compound  symmetry  case  theory  remark  result
triclinic Sr₃Sn₂Se₅  P1̄, No. 2  -  ML-r²SCAN and r²SCAN+rVV10  -  electronic permittivity 8.0
junction between InSb and MgSTe (Te fraction 0.375) on a (110) InP substrate  -  -  ML-HSE06 + SOC  this method failed a lab check  hole barrier from the first layer into the second 2.2 eV
Zr2Cu on Ge(110)  -  -  ML-r2SCAN  -  interface energy -1.1 J/m²
Zr6MnTe2  P-62m  -  ML-r2SCAN  -  bulk modulus 106 GPa
triclinic PbMn₈Si₁₅O₄₀  P1̄, No. 2  -  ML-r2SCAN  -  bulk modulus 136 GPa
ZrIr4  C2/m  (11-2) surface  ML-r2SCAN  -  work function 4.8 eV
orthorhombic Ba₂Pd₃Se₈  Pbam, No. 55  -  ML-r2SCAN  -  electronic permittivity 11
cubic Al₁₆As₁₅Te  I4̄3m, No. 217  -  ML-r2SCAN  -  bulk modulus 72 GPa
TlPd2S3  P-3m1  -  ML-r2SCAN  without LO-TO splitting  highest zone-center phonon 350 cm-1
rhombohedral Sr₂Hf₇O₁₆  R3̄, No. 148  Hf-on-Sr antisite defect, under the most favorable growth conditions for the defect  ML-r²SCAN with HSE06 band edges  further charges may be stable  formation energy with Fermi level in mid gap -1.8 eV
rhombohedral Fe₂Ni₃  R3̄m, No. 166  -  ML-r2SCAN  -  resistivity at 300 K 3.8 μΩ cm
orthorhombic Sm₂S₃ (0 1 1)  Immm, No. 71  -  ML-r²SCAN+rVV10  4f levels left out  ionization potential 6.3 eV
rhombohedral ScGa₃S₆  R3, No. 146  -  ML-r2SCAN  without LO-TO splitting  highest zone-center phonon 362 cm-1
In(101) bonded to BeAl₂O₄(101)  -  -  ML-r²SCAN+rVV10 with HSE06 band edges  -  electron barrier 4.2 eV
tetragonal LaSc₄Pd₅  P4/mmm, No. 123  -  ML-r2SCAN  -  estimated band gap 0.0 eV
orthorhombic Ba₃HgSe₄ (0 1 0)  Pmn2₁, No. 31  -  ML-r2SCAN  -  surface energy 0.3 J/m2
Zr3Pt on amorphous HfO2 with 4.5 O/nm² between them  -  -  ML-r2SCAN  a learned potential made the glass  unrelaxed work of separation 3.8 J/m²
amorphous Zr56W30Ge14 oxide  -  -  ML-r²SCAN+rVV10  a learned potential made the glass  density 5.5 g/cm³
junction between NaSbO₃ and SrSn₀.₂₅Ti₀.₇₅O₃ on a (001) SrTiO₃ substrate  -  -  an ML model of a dielectric-dependent hybrid + SOC  this method failed a lab check  hole barrier from the first layer into the second -0.8 eV
a-Si₀.₇₃La₀.₂₇O₀.₆₁N₀.₈₄  -  -  ML-r2SCAN  a learned potential made the glass  static dielectric constant 13
triclinic Ba₅ZnTeAs₂Se₅S₇  P1̄, No. 2  -  ML-HSE06  -  estimated band gap 2.0 eV
monoclinic CoAlO₃ (0 1 1)  P2₁/c, No. 14  from the bulk band edges  ML-r2SCAN  -  ionization potential 6.7 eV
junction between β-(In₀.₂₅Ga₀.₇₅)₂O₃ and β-Ga₂O₃ on a (010) β-Ga₂O₃ substrate  -  -  an ML model of a dielectric-dependent hybrid + SOC  this method failed a lab check  hole barrier from the first layer into the second 0.1 eV
rhombohedral Pt₂CuAg  R3̄m, No. 166  -  ML-r²SCAN+rVV10  -  formation energy -0.1 eV/atom